Estimates from a network trained on simulations for real and hypothetical materials (not calculations).

ML-r2SCAN+rVV10 predicts that a-C38B33N29 (3.014 g/cc) (remark: a learned potential made the glass) has a Young's modulus E of 536 GPa. ML-r2SCAN+rVV10 gives NbSb2(001) on a LaN(100) substrate (remark: this method failed a lab check) an interface separation energy of 1.84 J/m^2. ML-HSE06 + spin-orbit coupling predicts that the junction between Sn0.09375Ge0.90625 and Si0.09375Ge0.78125Sn0.125 on Si0.25Ge0.75(001) (remark: this method failed a lab check) has a conduction band discontinuity ΔEc (positive if higher in Si0.09375Ge0.78125Sn0.125) of 0.02 eV. ML-r2SCAN+rVV10 predicts that monolayer GaSe on PtTe has a work of adhesion W_adh for rigid separation of 0.28 J/m^2.